Machine-learning estimates for materials that may not exist (not first-principles results).

## orthorhombic strontium dinitrate (Fdd2)
ML-r2SCAN results
hydrostatic piezoelectric strain coefficient (magnitude): 3.57 pC/N

## tetragonal Tl3Nb5Mn5O22 (I-4)
ML-r2SCAN results
hydrostatic piezoelectric strain coefficient (magnitude): 1.61 pC/N

## orthorhombic SnAl2CaO6 (Amm2)
ML-r2SCAN results
hydrostatic piezoelectric strain coefficient (magnitude): 3.89 pC/N

## tetragonal Ag9V2Mg7As3O24 (I-4)
ML-r2SCAN results
hydrostatic piezoelectric strain coefficient (magnitude): 0.10 pC/N

## Bi2ZnPtO6 (R3)
ML-r2SCAN results
hydrostatic piezoelectric strain coefficient (magnitude): 24.55 pC/N

## Sr2ScGaTe5 (Cmc21)
ML-r2SCAN results
hydrostatic piezoelectric strain coefficient (magnitude): 3.86 pC/N

## monoclinic RaPtI4O12 (P2)
ML-r2SCAN results
hydrostatic piezoelectric strain coefficient (magnitude): 24.33 pC/N

## monoclinic GaLiAs2O7 (C2)
ML-r2SCAN results
hydrostatic piezoelectric strain coefficient (magnitude): 1.70 pC/N

## orthorhombic CdSr2P4 (Fdd2)
ML-r²SCAN+rVV10 and r²SCAN results
hydrostatic piezoelectric strain coefficient (magnitude): 1.34 pC/N

## ZnGa4Ag4Ge3S15 (P1)
ML-r²SCAN+rVV10 and r²SCAN results
hydrostatic piezoelectric strain coefficient (magnitude): 0.58 pC/N

## LuBO2Te (Cmc21)
ML-r2SCAN results
hydrostatic piezoelectric strain coefficient (magnitude): 0.72 pC/N

## orthorhombic RaP2O6 (P2_12_12_1)
ML-r2SCAN results
hydrostatic piezoelectric strain coefficient (magnitude): 0.00 pC/N

## hexagonal potassium calcium fluorocarbonate (P-6m2)
ML-r2SCAN results
hydrostatic piezoelectric strain coefficient (magnitude): 0.07 pC/N

## tetragonal GaKSe2 (I-42m)
ML-r²SCAN+rVV10 and r²SCAN results
hydrostatic piezoelectric strain coefficient (magnitude): 0.01 pC/N

## Cu2GaCsSe4 (I-4)
ML-r2SCAN results
hydrostatic piezoelectric strain coefficient (magnitude): 0.17 pC/N

## Li11TiAs5 (Cm)
ML-r2SCAN results
hydrostatic piezoelectric strain coefficient (magnitude): 1.63 pC/N

## tetragonal SnRu2Ta2Te (I-42d)
ML-r2SCAN results
hydrostatic piezoelectric strain coefficient (magnitude): 0.00 pC/N

## cubic Au6Ca4O19 (I23)
ML-r2SCAN results
hydrostatic piezoelectric strain coefficient (magnitude): 0.00 pC/N

## monoclinic SnCa3SrN4 (Cm)
ML-r2SCAN results
hydrostatic piezoelectric strain coefficient (magnitude): 7.16 pC/N

## orthorhombic In3AsSe2S (Pmn2_1)
ML-r²SCAN+rVV10 and r²SCAN results
hydrostatic piezoelectric strain coefficient (magnitude): 1.43 pC/N

## orthorhombic Al5As3S3 (I2_12_12_1)
ML-r²SCAN+rVV10 and r²SCAN results
hydrostatic piezoelectric strain coefficient (magnitude): 0.09 pC/N

## monoclinic Al2Cu2TeSi3 (C2)
ML-r2SCAN results
hydrostatic piezoelectric strain coefficient (magnitude): 0.82 pC/N

## AcTi2Pd4Sb4 (I-42m)
ML-r2SCAN results
hydrostatic piezoelectric strain coefficient (magnitude): 0.07 pC/N

## Gd7YGa8O24 (Cm)
ML-r2SCAN results
hydrostatic piezoelectric strain coefficient (magnitude): 0.38 pC/N